# Values estimated by a neural network

We ran ML-r2SCAN+rVV10 on MoCe$_7$Br$_{12}$ (space group #148) and found that its estimated fundamental gap including spin–orbit effects is 0.01 eV.
When Si$_{16}$H$_{14}$Ta$_2$O$_3$ (space group #2) is calculated with ML-hybrid DFT (HSE06), the estimated fundamental gap including spin–orbit effects is 1.78 eV.
When Ga$_2$Pt$_6$Pd (space group #12) is calculated with ML-DFT (r2SCAN), the estimated fundamental gap including spin–orbit effects is 0.00 eV.
We ran ML-HSEsol on RhY$_{23}$Te$_{12}$S$_{24}$ (space group #25) and found that its estimated fundamental gap including spin–orbit effects is 1.24 eV.